# Learned estimates of DFT results for real and hypothetical materials (not simulated directly)

compound	symmetry	case	theory	remark	result
C$_{20}$H$_{30}$F$_6$FeP	C2/m	(010) surface, from the bulk band edges	ML-HSE06	-	ionization potential 5.8 eV
Sr$_2$HfZrO$_6$	Fm$\bar{3}$m	antisite Zr on the O sublattice, in the growth that favours it most	ML-r²SCAN with HSE06 band edges	further charges may be stable	formation energy with Fermi level in mid gap 1.2 eV
amorphous TiPbZnO$_x$ (Ti:Pb:Zn = 75:16:9)	-	-	ML-r²SCAN with HSE06's shift	a learned potential made the glass; this method failed a lab check	predicted Tauc gap 3.8 eV
monolayer MoS2 on Cu3Au(111)	-	-	ML-r²SCAN+rVV10	-	unrelaxed work of separation 0.8 J/m²
LaSr2Zn2Ge2	R-3m	-	ML-r²SCAN+rVV10	-	plasma frequency 2.3 eV
Li$_6$OS$_2$	P$\bar{6}$2m	-	ML-r²SCAN+rVV10	-	shear modulus 41 GPa
Fe$_{12}$Mo$_3$S	R$\bar{3}$c	-	ML-PBEsol with spin–orbit coupling	-	resistivity at 300 K 82 μΩ cm
BaZr$_x$Ti$_{1-x}$O$_3$ (x = 0.5)–SrZrO$_3$ heterointerface on a (001) BaHf$_{0.25}$Ti$_{0.75}$O$_3$ substrate	-	-	an ML model of a dielectric-dependent hybrid with spin–orbit coupling	this method failed a lab check	electron barrier from the first layer into the second 1.4 eV
H$_2$Cu$_2$Si$_4$O$_{11}$	P$\bar{1}$	(10$\bar{1}$) surface, from the bulk band edges	ML-r2SCAN	-	ionization potential 7.1 eV
PtAlBO$_6$	P$\bar{3}$1c	-	ML-r2SCAN	-	plasma frequency 1.5 eV
Ta(110) on top of Ta-terminated TaN(0001) (ε-TaN type)	-	-	ML-r²SCAN+rVV10	this method failed a lab check	work of separation 6.0 J/m²
β-(Al$_x$Ga$_{1-x}$)$_2$O$_3$ (x = 0.75)–β-(Al$_x$In$_{1-x}$)$_2$O$_3$ (x = 0.75) heterointerface on a (010) β-AlGaO$_3$ substrate	-	-	an ML model of a dielectric-dependent hybrid with spin–orbit coupling	this method failed a lab check	hole barrier from the first layer into the second 0.1 eV
Si(100) contacted by Mg$_3$La	-	-	ML-r²SCAN with HSE06 band edges	this method failed a lab check	electron barrier 0.2 eV
Nb$_2$SiTe$_4$	P2/m	-	ML-r²SCAN+rVV10	-	shear modulus 26 GPa
CaZn(SiO$_3$)$_2$	P1	-	ML-r2SCAN	-	static dielectric constant 8
amorphous In–Ga–Te (17 at.% In, 6 at.% Ga and 77 at.% Te)	-	-	ML-r²SCAN+rVV10	a learned potential made the glass	Young's modulus 22 GPa